Task: estimate the ML-r2SCAN and HSE06 result for Rb3HgF6 (space group P21/c).
Answer: electronic contribution to the dielectric constant 2.30

Q: What does ML-r2SCAN with hybrid band edges give for the amorphous TaN0.24O2.14/In2AsP interface (remark: a learned potential made the glass; this method failed a lab check)?
A: The barrier height for electrons going from the semiconductor to the insulator is 2.01 eV.

Task: estimate the ML-r2SCAN meta-GGA result for Sr2ZrAl4Zn8Ag2 (space group P42/mmc).
Answer: ωp 3.75 eV

Q: What does ML-r2SCAN meta-GGA give for the (021) surface plane of Zr4As3 (zirconium arsenide) (space group Cmmm)?
A: The E_vac − EF is 3.68 eV.

Task: estimate the ML-r2SCAN+rVV10 result for a-Hf0.26Si0.51Te0.23 (remark: a learned potential made the glass).
Answer: Young's modulus of elasticity 66 GPa

Task: estimate the ML-r2SCAN with HSE06 band edges result for ScNi2 on SiGe(110) (remark: this method failed a lab check).
Answer: φBn 0.54 eV

Q: What does ML-r2SCAN+rVV10 give for P2/c ScTaO4(110) on Fm-3m MgO(100) (remark: this method failed a lab check)?
A: The work of separation is 1.07 J m-2.

Task: estimate the ML-r2SCAN meta-GGA result for Sr2TaO3N (space group Cmcm) (temperature: 300).
Answer: average lattice thermal conductivity κL at 300 K without isotope scattering (Boltzmann transport equation, r2SCAN) 5.2 W/m-K

Q: What does ML-r2SCAN+rVV10 give for the (11-20) surface of CdInAsS (space group R3m) (from the bulk band edges)?
A: The ionization potential is 5.29 eV.

Q: What does ML-HSE06 hybrid DFT give for K3Sc3S2O6 (space group Cc)?
A: The electronic contribution to the dielectric constant is 3.41.

Task: estimate the ML-r2SCAN meta-GGA result for amorphous Si89Mg6Sc5 oxide (remark: a learned potential made the glass).
Answer: estimated band gap (tail states included) 4.70 eV

Q: What does ML-r2SCAN meta-GGA give for Rh3Ru7Co2 intermetallic (space group Fm-3m)?
A: The estimated band gap is 0.00 eV.

Q: What does ML-r2SCAN meta-GGA give for a MgRh/Ge(001) stack?
A: The interface energy is -0.06 J m-2.

Task: estimate the ML-r2SCAN meta-GGA result for CsNa2Ca2TlSn2 (space group F-43m).
Answer: estimated band gap 0.66 eV

Q: What does ML-r2SCAN meta-GGA give for CsSi4O5F (space group P4/mmm)?
A: The bulk modulus B0 is 62 GPa.

Q: What does ML-HSE06 hybrid DFT give for a P antisite on the Te site in Ba2Te3P6Se24S8 (space group C2/m) (remark: further charges may be stable)?
A: The charge-state transition level (-/0) referenced to the VBM is 0.86 eV.